Crystal; Symmetry; Case; Theory; Remark; Result
Sc₅AlPb₃(101̄0) surface; P6₃/mcm; -; ML-r2SCAN; -; surface energy per unit area 0.99 J/m^2
Ge2Sb2S5; P1; at 300 K; ML-r2SCAN; -; κL (isotopically pure) 0.99 W/(m K)
Y₂ScBi₂Te; P6₃/mmc; -; ML-r2SCAN; -; ΔHf -1.16 eV per atom
Ba₅Pt₂Sc₂O₅(110) surface; I4/mmm; -; ML-r2SCAN; -; work function φ 2.01 eV
Be2GeO4; Pc; -; ML-r2SCAN; -; electronic dielectric permittivity εel (r2SCAN meta-GGA) 3.08
LiBS₂; I4̄2d; -; ML-r2SCAN; -; bulk modulus 74 GPa
non-crystalline Si₀.₆₄Y₀.₃₆OxNy (N/(N+O) = 0.22); -; -; ML-HSE06; a learned potential made the glass; estimated Eg including tail states 4.69 eV
Nd₂InBiSb₂O₉; P3̄; -; ML-DD-r²SCANH; 4f levels left out; estimated bandgap energy 3.52 eV
Ti₃C₂Cl₂/single-layer Sb₂Te₃ contact; -; -; ML-r²SCAN+rVV10; -; work per unit area to rigidly separate the interface 0.22 J/m^2
NbMn₃Ga₂C₂; P3m1; -; ML-r2SCAN; -; estimated bandgap energy 0.00 eV
Ba₅YGa₁₄Sn₄; P6₃/mcm; -; ML-r2SCAN; -; Drude plasma energy ħΩ_p 3.07 eV
LaB2; P6/mmm; (10-11) surface; ML-r2SCAN; -; work function φ 2.52 eV
amorphous In47Si28Zn25 oxide; -; -; ML-r²SCAN+rVV10; a learned potential made the glass; formation energy E_f -2.12 eV per atom
Ba₃BiSbO₉; Cmcm; -; ML-r2SCAN; without LO-TO splitting; highest-frequency Γ mode without LO–TO splitting 752 cm⁻¹
(Sn,Sr)Ox-inserted amorphous SiO₂/HfO₂ (inserted cations: 75% Sn, 25% Sr); -; -; ML-r2SCAN; "a learned potential made the glass; this method failed a lab check; the HfO2 is largely crystalline"; threshold-voltage change (ΔVTH) -0.348 V
Sr₂Zn₃PbS₂O₁₃; P1; -; ML-GW (G0W0@r²SCAN); -; estimated bandgap energy 4.96 eV
Cu₂CdGeSe₂S₂; Pmn2₁; -; ML-HSE06; -; estimated bandgap energy 1.38 eV
MgI2; Cmce; (110) surface; ML-r²SCAN+rVV10; -; IP 6.56 eV
Ti₅AlIn₃O₁₇; C2/c; -; ML-r2SCAN; -; electronic dielectric permittivity εel (r2SCAN meta-GGA) 5.84
non-crystalline Y₀.₂₈Si₀.₂₈Al₀.₂₄Ta₀.₂O₁.₈₄; -; -; ML-r2SCAN; a learned potential made the glass; energy of formation -3.23 eV per atom
Cu2ZnIn2S5; Cm; Ag on S's site; an ML model of the study of a defect (r²SCAN, against HSE06's band edges); further charges may be stable; defect formation energy at mid-gap under the most favorable growth conditions 1.41 eV
CaSiN₂; Pna2₁; Ca vacancy diffusion, ion charge: 2, path: the easiest; ML-HSE06 on a learned potential's paths; -; migration barrier 0.90 eV
GaAsP (P fraction 0.25)/InGaP (In fraction 0.4375) heterojunction on AlP₀.₇₅Sb₀.₂₅(001); -; -; ML-HSE06 + spin-orbit coupling; this method failed a lab check; conduction band offset Ec(second layer) − Ec(first layer) 0.06 eV
Mo₂B(211) (I4/mcm)/Ta₂Se₃(101̄) (P2₁/m) stack; -; -; ML-r²SCAN+rVV10; this method failed a lab check; work of separation 1.60 J/m^2